compound; symmetry; theory; result
Cs2NaInF6; Fm-3m; ML-r²SCAN, quasi-harmonic to first order; α_V/3 at 300 K (r2SCAN) 27.8 ppm/°C
K2NiTe2; P4_2/mcm; ML-r²SCAN+rVV10, quasi-harmonic to first order; α_V/3 at 300 K (r2SCAN) 22.8 ppm/°C
ZrU4O9; P2/c; ML-r²SCAN, quasi-harmonic to first order; α_V/3 at 300 K (r2SCAN) 8.3 ppm/°C
VCrB8; P2/m; ML-r²SCAN; average linear thermal expansion coefficient at 300 K 5.2 ppm/°C